Estimates for ideal, clean interfaces

{"formula": "Fe2P-type Pd2Si(0001)/cubic ZrRu(100)", "xc": "ML-estimated r2SCAN+rVV10", "work of separation per unit area [J m-2]": 4.2}
{"formula": "tetragonal LaOF(100)/cubic TiPtGe(100)", "xc": "ML-estimated r2SCAN+rVV10", "work of separation per unit area [J m-2]": 1.3}
{"formula": "cubic YbHg(111)/hexagonal Ru2B3(10-11)", "xc": "ML-estimated r2SCAN+rVV10", "work of separation per unit area [J m-2]": 2.6}
{"formula": "tetragonal FePt(101)/orthorhombic Pd2B(010)", "xc": "ML-estimated r2SCAN+rVV10", "work of separation per unit area [J m-2]": 3.2}
{"formula": "tetragonal Hf5Te4(110)/scheelite-type CaWO4(001)", "xc": "ML-estimated r2SCAN+rVV10", "remark": "this method failed a lab check: work of separation", "work of separation per unit area [J m-2]": 0.9}
{"formula": "Cmce Ga(111) on Ama2 Sr2GeSe4(010)", "xc": "ML-estimated r2SCAN+rVV10", "remark": "this method failed a lab check: work of separation", "work of separation per unit area [J m-2]": 0.7}
{"formula": "tetragonal Ta2B(001)/orthorhombic perovskite BaTiO3(100)", "xc": "ML-estimated r2SCAN+rVV10", "remark": "this method failed a lab check: work of separation", "work of separation per unit area [J m-2]": 3.3}
{"formula": "orthorhombic BaPd(010)/TiAl3-type NbGa3(001)", "xc": "ML-estimated r2SCAN+rVV10", "work of separation per unit area [J m-2]": 1.3}
{"formula": "tetragonal TiH2(101)/tetragonal Nb4N5(100)", "xc": "ML-estimated r2SCAN+rVV10", "work of separation per unit area [J m-2]": 2}
{"formula": "Fm-3m TaC(100) on P42/mnm RuO2(100)", "xc": "ML-estimated r2SCAN+rVV10", "work of separation per unit area [J m-2]": 2.1}
{"formula": "Fm-3m Ir2P(111) on P21212 Pd7Se4(110)", "xc": "ML-estimated r2SCAN+rVV10", "work of separation per unit area [J m-2]": 2.8}
{"formula": "cubic PbF2(110)/β-ThCl4(101)", "xc": "ML-estimated r2SCAN+rVV10", "work of separation per unit area [J m-2]": 0.6}
{"formula": "Fm-3m HfB12(111) on P63/mmc Ho(0001)", "xc": "ML-estimated r2SCAN+rVV10", "work of separation per unit area [J m-2]": 4.8}
{"formula": "AlB2-type ThNi2(0001)/TiO2(110) (P4_2/mnm)", "xc": "ML-estimated r2SCAN+rVV10", "remark": "this method failed a lab check: work of separation", "work of separation per unit area [J m-2]": 2.4}
{"formula": "rhombohedral CuGaO2(01-12)/tetragonal Ba3TiS5(001)", "xc": "ML-estimated r2SCAN+rVV10", "work of separation per unit area [J m-2]": 1}
{"formula": "Cmcm InBr(010) on Fm-3m CaF2(111)", "xc": "ML-estimated r2SCAN+rVV10", "work of separation per unit area [J m-2]": 0.3}
{"formula": "trigonal Zr5Te6(11-20)/InSe(0001) (P6_3/mmc)", "xc": "ML-estimated r2SCAN+rVV10", "remark": "this method failed a lab check: work of separation", "work of separation per unit area [J m-2]": 0.5}
{"formula": "hexagonal LaZn5(10-10)/cubic AlAs(100)", "xc": "ML-estimated r2SCAN+rVV10", "remark": "this method failed a lab check: work of separation", "work of separation per unit area [J m-2]": 2.1}
{"formula": "R-3m CaGa2As2(11-20) on I4/mmm Nd2O2Te(103)", "xc": "ML-estimated r2SCAN+rVV10", "work of separation per unit area [J m-2]": 0.8}
{"formula": "RuAl(110) on B2O3(01−11) (trigonal boria type)", "xc": "ML-estimated r2SCAN+rVV10", "remark": "this method failed a lab check: a work of adhesion's change between two substrates", "interface separation energy [J m-2]": 0.6}
{"formula": "Al3Sc(111) on TaN-ended TaN(0001) (ε-TaN structure)", "xc": "ML-estimated r2SCAN+rVV10", "remark": "this method has passed no lab check, and failed one on pairs that react", "interface separation energy [J m-2]": 2.7}
{"formula": "hexagonal Ti2InN(0001)/cubic Rb2Te(111)", "xc": "ML-estimated r2SCAN+rVV10", "remark": "this method failed a lab check: work of separation", "work of separation per unit area [J m-2]": 1}
{"formula": "bcc Cs(110)/cubic ScN(100)", "xc": "ML-estimated r2SCAN+rVV10", "remark": "this method failed a lab check: work of separation", "work of separation per unit area [J m-2]": 0.4}
{"formula": "CrSi2-type TaGe2(10-11)/rhombohedral AlF3(0001)", "xc": "ML-estimated r2SCAN+rVV10", "remark": "this method failed a lab check: work of separation", "work of separation per unit area [J m-2]": 0.5}